Machine-learned estimates follow: all values approximate what the named method would give, and none is a calculation or measurement. Some random noise has been added.

For Au on In's site next to Bi on O's site in bixbyite In2O3 (Ia-3), the pair binding energy (positive = bound) for neutral pair from neutral constituents expected from surrogate HSE06 is about 2.5 eV.
For a system consisting of a substitutional sulfur dopant neighboring an interstitial copper atom in diamond (carbon), the surrogate HSE06 binding energy (positive if they attract) (between neutral defects) is about 1.36 eV.
Modelling the N$_{\mathrm{O}}$-V$_{\mathrm{O}}$ complex in zircon-type ZrSiO$_{4}$ with surrogate HSE06, one finds that the pair binding energy (energy released on pairing) for neutral defects is 2.41 eV.
The surrogate HSE06 result for the pair binding energy for neutral defects (positive = bound) of the As–F complex (As_{N}–F_{N}) in GaN is 0.9 eV.
The surrogate HSE06 binding energy for neutral defects (> 0 is attractive) for the complex formed by an interstitial vanadium atom and a Se-for-N substitution in wurtzite gallium nitride is about 0.0 eV.
We report the surrogate HSE06 pair binding energy (positive means attraction) for neutral defects for a vacancy of W next to F on S's site in 2H-WS2 (P63/mmc) as about 2.39 eV.
If you need the binding energy (positive if they attract) (between neutral defects) for an As substitutional on N neighboring a Zn substitutional on Al (AsN–ZnAl) in 2H-aluminum nitride, surrogate HSE06 gives 1.31 eV.
When the complex formed by a vanadium-for-La substitution and Cl in an interstitial position in rhombohedral LaAlO$_{3}$ (R$\bar{3}$c) is treated with surrogate HSE06, the binding energy (positive if they attract) (between neutral defects) is 7.2 eV.
For a complex of a Zr-on-Hf substitution and Cu in an interstitial position (Zr_Hf–Cu_i) in monoclinic hafnium dioxide (P2_1/c, monoclinic), the binding energy of the complex (neutral defects, isolated defects minus complex) expected from surrogate HSE06 is 0.85 eV.
The value we adopt for the surrogate HSE06 E$_b$ for neutral pair from neutral constituents (positive if bound) of the Sb–Mo complex (Sb$_{\mathrm{B}}$–Mo$_{\mathrm{i}}$) in zinc-blende boron monoarsenide is -0.21 eV.
